In place of calculations or measurements, all entries below give a machine-learned model's estimate of what the named method would yield. Some random noise has been added.

Applied to the nearest-neighbour configuration of the Ba-on-Si substitution and Ru substituting for Si in 4H-SiC, surrogate HSE06 gives the neutral complex binding energy as 0.4 eV.
Within surrogate HSE06, the association energy (energy released on pairing, with all species neutral) for SiC (P63mc) containing Cr substituting for Si and Bi at a site normally held by C as nearest neighbours comes to 3.8 eV.
Question: For substitutional W on the Si site as a nearest neighbour of the Mo_i defect in hafnon, HfSiO4, what is the association energy (energy released on pairing, with all species neutral) in surrogate HSE06? Answer: 5.3 eV.
As for one H atom in place of a host N atom with a single Li interstitial as its nearest neighbour in β-Si3N4, the neutral complex binding energy with surrogate HSE06 comes out at about 2.9 eV.
The surrogate HSE06 result for the pair binding energy (neutral charge states, negative if unbound) of Mg on the Al sublattice and Ta at a site normally held by Al in adjacent positions in the α-Al2O3 lattice is 7.0 eV.
